CoPdSe₄ in C2/m by ML-r2SCAN+rVV10 → reflectance (550 nm) 56.8 %
LaNiRuAs₂ in P4/nmm by ML-r²SCAN → reflectance (550 nm) 46.8 %